Machine-learning estimates, not calculations

estimated HSE run on rutile TiO2, Nb substitutional on Ti complexed with a Fe interstitial defect finished: complex binding energy (Nb_Ti^+ + Fe_i^0 -> (Nb_Ti–Fe_i)^+, positive means attraction) = 0.14 eV
estimated HSE run on wurtzite AlN, Cr interstitial defect complexed with a native N interstitial (remark: shallow levels aren't counted) finished: acceptor ionization energy (0/−) = 4.38 eV